Estimates, from a fitted model

For Ge2Au, the room-temperature ML-estimated linear thermal expansion coefficient is 14.9 10⁻⁶/K.